These calculated values have been blurred a little, so none is exact

According to approximate HSE06, the Ti-on-Al substitution in the first coordination shell of the Ge-on-Al substitution in wurtzite AlN has a pair binding energy at total charge +1 of 0.79 eV.
At the approximate HSE06 level, the nearest-neighbour pair of Ta substituting for Sn and a vacancy left by a missing Sn atom in rutile SnO2 (remark: the host may rearrange around Ta_Sn–v_Sn(0); Ta_Sn–v_Sn can rearrange into a lower defect; the host may rearrange around v_Sn(-1); v_Sn can rearrange into a lower defect) shows an energy released by the reaction Ta_Sn(+1) + v_Sn(-1) → Ta_Sn–v_Sn(0) of 2.02 eV.
At the approximate HSE06 level, Mg at a site normally held by Zn adjacent to a vacancy on the Ga sublattice in InGaZnO4 (P2/m) (an ordered alloy) (remark: v_Ga can rearrange into a lower defect) shows a binding energy of the pair in charge state -3 of 0.19 eV.
At the approximate HSE06 level, the S_O-Sn_Hf pair in monoclinic HfO2 (remark: a level of S_O–Sn_Hf may be missing) shows a E_B (neutral) of 0.79 eV.
At the approximate HSE06 level, F at an interstitial site next to Al at a site normally held by Ga in wurtzite GaN (remark: Al_Ga–F_i can rearrange into a lower defect) shows a location of ε(+1/-1) above the valence band edge of 0.69 eV.
According to approximate HSE06, one H atom in an interstitial position next to N substituting for O in α-quartz SiO2 (remark: N_O–H_i(-2) is lower with its parts further apart) has a fixed-charge binding energy for N_O(-1) + H_i(-1) → N_O–H_i(-2) of -0.87 eV.
According to approximate HSE06, a single O interstitial paired with a single Hf atom replacing Al at nearest-neighbour distance in alpha-Al2O3 has a transition level above valence band (+1/-1) of 3.69 eV.
At the approximate HSE06 level, the Al_Ge-F_O complex in quartz-type GeO2 (remark: Al_Ge–F_O(-2) is lower with its parts further apart) shows a transition level above valence band (0/-2) of 5.41 eV.
According to approximate HSE06, diffusing Sb interstitials carrying total charge +5 in Ga2O3 (β-phase) (remark: r2SCAN's barrier changed by +0.42 eV from the smaller supercell to the larger, so it may not be converged in the cell's size; In r2SCAN a form with the displaced host atom further from the guest, or the host further rearranged, lies up to 0.7 eV below the lowest compact form; The r2SCAN search in 90 sites also met a path whose top is at only about 1.3 eV) has a hopping barrier for long-range diffusion (along [0 0 1]) of 2.22 eV.
According to approximate HSE06, Y on Zr's site next to interstitial H in HfZrO4 (Pc) (an ordered alloy) has a neutral binding energy of 4.6 eV.
At the approximate HSE06 level, W at a site normally held by Mo and O occupying one S site on neighbouring sites in molybdenite (MoS2) (P63/mmc) shows a binding energy for E_F pinned at mid-gap of 0.18 eV.
According to approximate HSE06, a nearest-neighbor pair of an extra, interstitial fluorine atom and oxygen substituting for carbon in 4H-SiC has a E(+1/0) − E_VBM of 2.78 eV.
According to approximate HSE06, the Zn-on-Ga substitution and Se occupying one As site side by side in zinc-blende GaAs has a binding energy (Fermi level at the conduction band's bottom) of 0.49 eV.
According to approximate HSE06, the In_Si-V_Si pair in diamond cubic Si (Fd-3m) has a reaction energy gain for In_Si(-1) + v_Si(-1) → In_Si–v_Si(-2) of 1.8 eV.
At the approximate HSE06 level, a single N atom replacing O paired with Al occupying one Si site at nearest-neighbour distance in ZrSiO4 (I41/amd) (remark: Al_Si–N_O(+4) has rearranged away from the named sites) shows a transition level above valence band (+4/+3) of 1.35 eV.
According to approximate HSE06, a nitrogen vacancy beside magnesium replacing a boron atom in BN (F-43m) has a ε(-1/-2) above the valence band maximum of 5.74 eV.